Approximate values from a learned model for known or invented materials (not calculations).

tetragonal Ba3Nb2O5Se2 (space group I4/mmm); ML-r2SCAN meta-GGA; ω_p: 2.49 eV
rhombohedral samarium gallium telluride (Sm2Ga2Te) (space group R-3m); ML-r²SCAN+rVV10; ω_p: 2.57 eV
orthorhombic La-Zn-Ga compound La6Zn5Ga (space group Cmmm); ML-r2SCAN meta-GGA; ω_p: 3.11 eV
cubic Li-Ni-Sn compound LiNiSn2 (space group Fm-3m); ML-r2SCAN meta-GGA; ω_p: 6.35 eV
orthorhombic CaIn8Rh16Sn8Sr7 (space group Cmm2); ML-r2SCAN meta-GGA; ω_p: 2.56 eV
orthorhombic barium cobalt nitride (BaCoN) (space group Cmcm); ML-r²SCAN, from the Fermi surface; average unscreened plasma frequency: 1.33 eV
SiMn2FeO (space group P4/mmm); ML-r2SCAN meta-GGA; ω_p: 2.95 eV
orthorhombic Ca-Ir-Ga compound Ca2Ir3Ga9 (space group Amm2); ML-r2SCAN meta-GGA; ω_p: 3.36 eV
tetragonal Ca-Ir-Ag compound Ca5IrAg4 (space group P4/mmm); ML-r2SCAN meta-GGA; ω_p: 4.98 eV
Ce5In2Sb (space group I4/mcm); ML-r2SCAN meta-GGA; ω_p: 1.46 eV
orthorhombic lanthanum zirconium tantalum germanide (La6Zr2Ta8Ge5) (space group Immm); ML-r2SCAN meta-GGA; ω_p: 2.57 eV
cubic Ta-Cr-Ru compound Ta2CrRu (space group Fm-3m); ML-r2SCAN meta-GGA; ω_p: 3.74 eV
triclinic palladium chromium telluride (PdCrTe6) (space group P-1); ML-r²SCAN+rVV10; ω_p: 2.34 eV
tetragonal Ba-Mg-Al-Ga compound Ba2Mg3AlGa4 (space group P-4m2); ML-r2SCAN meta-GGA; ω_p: 4.27 eV
tetragonal Zn-Ta-Pt compound ZnTa2Pt2 (space group I4/mmm); ML-r2SCAN meta-GGA; ω_p: 5.12 eV
trigonal Pd-Pt-Pb compound PdPt3Pb4 (space group P-3m1); ML-r2SCAN meta-GGA; ω_p: 5.75 eV
tetragonal Sc-Cr-Ag compound Sc4CrAg3 (space group P4/mmm); ML-r2SCAN meta-GGA; ω_p: 4.00 eV
rhombohedral Ca-Mn-Au compound Ca3MnAu5 (space group R-3); ML-r2SCAN meta-GGA; ω_p: 3.32 eV
orthorhombic Ba9Ca6Pd2Pt22Te12 (space group Amm2); ML-r²SCAN+rVV10; ω_p: 1.97 eV
ZrCo2Ni (space group Pmm2); ML-r2SCAN meta-GGA; ω_p: 3.07 eV
Cs2La3Y3AsRh2 (space group Pmc21); ML-r2SCAN meta-GGA; ω_p: 1.67 eV
Sc8Ti3Bi4Te2C2 (space group P4/mmm); ML-r2SCAN meta-GGA; ω_p: 2.03 eV
FeCoP (space group P-62m); ML-r2SCAN meta-GGA; ω_p: 1.76 eV
tetragonal Zr-Al-Ga-Sn compound Zr4Al7Ga4Sn (space group P4/mmm); ML-r2SCAN meta-GGA; ω_p: 5.07 eV